{"formula": "AlxGa1−xSb (x = 0.6875)–InAs heterointerface, pseudomorphic on Si0.75Ge0.25(001)", "xc": "ML-HSE06 + SOC", "remark": "this method failed a lab check", "valence band offset Ev(Al0.6875Ga0.3125Sb) − Ev(InAs) [eV]": 0.52}
{"formula": "Al3ZnGeN5", "sg": "P1", "case": "(20-1) surface plane, from the bulk band edges", "xc": "ML-HSE", "ionisation energy [eV]": 6.70}
{"formula": "amorphous 59SrO–41SiO2 (mol%)", "xc": "ML-r2SCAN+rVV10", "remark": "a learned potential made the glass", "E_form [eV/atom]": -3.24}
{"formula": "cubic Ti3AlN(100)/monoclinic Li3TaO4(001) interface", "xc": "ML-r2SCAN+rVV10", "remark": "this method failed a lab check", "W_sep [J m-2]": 2.29}